formula; theory; remark; work of separation [J/m²]
orthorhombic YF3(101) deposited on α-ThSiO4(100); ML-r²SCAN+rVV10; this method failed a lab check; 1.31